Estimates, from a fitted model

Columns: ML-estimated fundamental gap [eV]; ML-estimated static permittivity; ML-estimated incompressibility [GPa]
Ba1.714Hg0.05H2.529I: 3.00, 10, 25
SrRbICO3: 5.06, 7.7, 32
Rb2AgAs: 1.30, 12, 19
Cu6PSe5Br: 1.68, 11, 63
Ce2Mn3Sb4O12: 2.16, 18, 70
Pt(BH4)2: 4.80, 4.9, 16
Li2Gd2Sb2Se9: 1.10, 23, 42
Fe2CoI8: 2.86, 6.7, 14
Si0.94C0.06N: 4.32, 8, 150
Na2CoSnS4: 1.83, 8, 34
SmNiTeF (No. 129): 1.20, 17, 74
La2Ba3P4O16: 7.30, 11, 80
YCuTeO: 2.16, 18, 79
KNa2P: 1.37, 14, 26
Ge2.9Si0.1Sb3O10.5: 4.00, 10, 40
Cs2Mg3S4: 4.36, 9, 29
InTeRu: 0.39, 26, 80
Sr2Sc2O5 (No. 46): 5.31, 14, 120
Mo0.3Ir0.7O2: 0.81, 16, 270
Al0.95Mn0.05N: 5.06, 10, 210
Ga1.71In0.29Se3: 2.31, 11, 41
Ba6In2SiS11: 3.05, 13, 43
Si4NiP4: 1.35, 18, 100
Sn0.95Si0.05B2O3F2: 5.17, 10, 61
Ag0.34Tl1.66CdSnS4: 1.98, 21, 29
Li3NbSe0.07S3.93: 2.92, 7.6, 23
SrSnP1.8As0.2O8 (No. 15): 4.85, 8, 66
Ba2MgSbN: 1.01, 25, 40
Cs2AgBiBr5.8I0.2 (Fm-3m): 2.16, 13, 23
InSb2: 0.33, 38, 41
Sr2HN: 1.88, 16, 49
CaMoPd2O6: 1.58, 12, 100